Output of a DFT surrogate for real and hypothetical materials (not first-principles results)

formula, space group, theory, remark, result
Cu(111) coating on YF₃(001), -, ML-r2SCAN+rVV10 with HSE06 band edges, -, n-type SBH 4.5 eV
(010)-oriented ZnFe₂O₄ surface, No. 74, ML-r2SCAN+U, -, ionization energy 5.8 eV
amorphous 69.6Ta₂O₅–21.4HfO₂–8.9Ga₂O₃ (mol%), -, ML-r2SCAN with HSE06's shift, a learned potential made the glass; this method failed a lab check, predicted optical band gap (Tauc) 4.7 eV
KTaO₃/SrₓCa₁₋ₓTiO₃ (x = 0.5) heterojunction on CaZr₀.₅Ti₀.₅O₃(001), -, an ML model of a dielectric-dependent hybrid + SOC, this method failed a lab check, electron barrier from KTaO₃ into Sr₀.₅Ca₀.₅TiO₃ 0.1 eV